Estimates from a network trained on simulations for known or invented materials (not calculations).

crystal & symmetry & theory & interband contribution to ε$_{2}$ at 0.75 eV \\
\hline
AgCaSr$_{3}$ & Cm & ML-r2SCAN & 43.8 \\
La$_{2}$Cu$_{4}$GeGa$_{3}$ & P-4m2 & ML-r2SCAN & 42.4 \\
Ti2Al2NiRhF & P4/nmm & ML-r2SCAN & 32.4 \\
Sc5Mg4Zr & P4/mmm & ML-r2SCAN & 41.5 \\